| Formula | Method | Remark | n-type Schottky barrier height [eV] |
|---|---|---|---|
| δ-NbN(100) on pyroxene-type BiGaO3(001) | ML-r²SCAN+rVV10 with HSE06 band edges | this method failed a lab check | 0.32 |
| A15 Cr3Si(110) on β-BaCu4S3(010) | ML-r²SCAN+rVV10 with HSE06 band edges | this method failed a lab check | -0.05 |
| cubic VH2(111) on cubic Ge(100) | ML-r²SCAN+rVV10 with HSE06 band edges | this method failed a lab check | 0.70 |
| body-centered tetragonal In(110) on orthorhombic Bi2SiO5(100) | ML-r²SCAN+rVV10 with HSE06 band edges | this method failed a lab check | 0.77 |